Surrogate-model predictions

Im-3m Na(110) on P-4m2 CdZnTe2(112) [zincblende (110)] / ML-estimated r2SCAN+rVV10 (remark: this method failed a lab check: work of separation) / W_sep 0.74 J/m^2
Al(111) coating on WSi-terminated W5Si3(110) / ML-estimated r2SCAN+rVV10 (remark: this method has passed no lab check, and failed one on pairs that react) / W_sep 3.6 J/m^2
IrGe4(0001) [P3_121]/BaCO3(001) [Pnma] interface / ML-estimated r2SCAN+rVV10 (remark: this method failed a lab check: work of separation) / W_sep 0.42 J/m^2
Ti(0001) [P6_3/mmc]/Ca3WO6(10-1) [P2_1/c] interface / ML-estimated r2SCAN+rVV10 (remark: this method failed a lab check: work of separation) / W_sep 3.06 J/m^2
Li(100) [Im-3m]/Yb3Si5(10-11) [P-62m] interface / ML-estimated r2SCAN+rVV10 / W_sep 1.7 J/m^2
HfPdSn(110) [F-43m]/CuInTe2(110) [I-42d] interface / ML-estimated r2SCAN+rVV10 / W_sep 2.04 J/m^2
YbPd(110) [Pm-3m]/TiSb2(110) [I4/mcm] interface / ML-estimated r2SCAN+rVV10 / W_sep 2.08 J/m^2
In(110) [I4/mmm]/Hf(10-10) [P6_3/mmc] interface / ML-estimated r2SCAN+rVV10 / W_sep 2.55 J/m^2
Ca4As2O(001) [I4/mmm]/Si2CN4(100) [Aea2] interface / ML-estimated r2SCAN+rVV10 / W_sep 1.37 J/m^2
PdCoO2(01-12) [R-3m]/BaMgF4(010) [Cmc2_1] interface / ML-estimated r2SCAN+rVV10 (remark: this method failed a lab check: work of separation) / W_sep 0.67 J/m^2
Li(110) on Nb2C(01−11) (anti-CdI2 structure) / ML-estimated r2SCAN+rVV10 (remark: this method has passed no lab check, and failed one on pairs that react) / W_sep 1.98 J/m^2
PtIn2(110) [Fm-3m]/CdZnTe2(112) [P-4m2] [zincblende (110)] interface / ML-estimated r2SCAN+rVV10 (remark: this method failed a lab check: work of separation) / W_sep 0.99 J/m^2
Os(0001) [P6_3/mmc]/TmIn3(110) [Pm-3m] interface / ML-estimated r2SCAN+rVV10 / W_sep 3.07 J/m^2
CaTi2O4(021) [Cmcm]/NbAs(001) [I4_1md] interface / ML-estimated r2SCAN+rVV10 / W_sep 3.27 J/m^2
CaAgAs(10-10) [P-62m]/MgCl2(0001) [P-3m1] interface / ML-estimated r2SCAN+rVV10 / W_sep 0.32 J/m^2
Sr2Nb5O9(001) [P4/mmm]/CsGeI3(11-20) [R3m] interface / ML-estimated r2SCAN+rVV10 (remark: this method failed a lab check: work of separation) / W_sep 0.67 J/m^2
YB2(10-11) [P6/mmm]/MoS2(0001) [R3m] interface / ML-estimated r2SCAN+rVV10 (remark: this method failed a lab check: work of separation) / W_sep 0.94 J/m^2
MgTe(11-20) [P6_3mc]/GaP(110) [F-43m] interface / ML-estimated r2SCAN+rVV10 / W_sep 0.45 J/m^2
VNi3(112) [I4/mmm]/Nb(110) [Im-3m] interface / ML-estimated r2SCAN+rVV10 / W_sep 4.8 J/m^2
ZrTe(10-11) [P-6m2]/V(110) [Im-3m] interface / ML-estimated r2SCAN+rVV10 / W_sep 3.27 J/m^2
RbTmS2(0001) [R-3m]/NaLuS2(0001) [R-3m] interface / ML-estimated r2SCAN+rVV10 / W_sep 1.33 J/m^2
Pd(111) coating on ThO2(111) / ML-estimated r2SCAN+rVV10 (remark: this method failed a lab check: a work of adhesion's change between two substrates) / W_sep 1.31 J/m^2
P4/mmm CoPt(100) on P63/mmc Cd(10-10) / ML-estimated r2SCAN+rVV10 / W_sep 2.81 J/m^2
AlTi4N3(0001) [P6_3/mmc]/AcH2(111) [Fm-3m] interface / ML-estimated r2SCAN+rVV10 / W_sep 2.13 J/m^2
Ti3Al(10-10) [P6_3/mmc]/Er(10-11) [P6_3/mmc] interface / ML-estimated r2SCAN+rVV10 / W_sep 2.98 J/m^2
W2C(111) [Pbcn]/YB2(10-11) [P6/mmm] interface / ML-estimated r2SCAN+rVV10 / W_sep 3.68 J/m^2
Sb2Te(0001) [P-3m1]/Ni3P(101) [I-4] interface / ML-estimated r2SCAN+rVV10 / W_sep 1.43 J/m^2
TaMoN(001) [P4/nmm]/HfIr3(111) [Pm-3m] interface / ML-estimated r2SCAN+rVV10 / W_sep 2.87 J/m^2
TaN(10-10) [P-6m2]/TiAl(101) [P4/mmm] interface / ML-estimated r2SCAN+rVV10 / W_sep 3.08 J/m^2
Tc(0001) [P6_3/mmc]/ScGe2(010) [Cmcm] interface / ML-estimated r2SCAN+rVV10 / W_sep 3.87 J/m^2
TiAl3(112) [I4/mmm]/Nb3Pt(110) [Pm-3n] interface / ML-estimated r2SCAN+rVV10 / W_sep 3.9 J/m^2
P63/mmc Hf(0001) on P6/mmm VB2(10-11) / ML-estimated r2SCAN+rVV10 / W_sep 4.96 J/m^2